# Output of a DFT surrogate for materials that may not exist

| Formula | Symmetry | Functional | Result |
|---|---|---|---|
| Ba2MgGa4Sn3 | P-31m | ML-r2SCAN | interband imaginary permittivity ε″ at 0.5 eV 50 |
| LiAcP4O12 | C2/c | ML-r2SCAN | ωLO,max 1335 1/cm |
| NaYSeS | R3m | ML-r2SCAN | F_vib(50 K) 29.5 meV atom⁻¹ |
| LaScF6 | Fm-3m | ML-r2SCAN | energy separation ΔE to the next valence band 0.001 eV |
| La8Mn9Ga3Sn4Ir4Rh12 | P-4m2 | ML-r2SCAN | cohesive energy with SOC 4.95 eV per atom |
| In2CO | Pmmn | ML-r2SCAN | interband imaginary permittivity ε″ at 1 eV 2.26 |
| PdTi3Ge2P2 | P3m1 | ML-r2SCAN | average elastic wave velocity vm 3.53 km s⁻¹ |
| F-43m CdS(111)A on P-4m2 AlGaAs2(001) [zincblende (100)] | - | ML-r²SCAN+rVV10 | interfacial dipole energy -0.22 eV |
| Sr2Ru5Ge4 | Fmmm | ML-r2SCAN | DOS(EF) 0.521 per eV per atom |
| Sc4CaV5 | P4/mmm | ML-r2SCAN | single-crystal elastic constant C33 100 GPa |
| Sr3CuNi8Se4O24 | R3 | ML-r²SCAN+U and HSE06 | maximum squared thickness-shear coupling factor 4.1 % |
| cubic LuRh2(110) deposited on tetragonal MgF2(101), coincidence cell 2 | - | ML-r²SCAN+rVV10 | shortest nearest-neighbor distance across the interface 2.18 Å |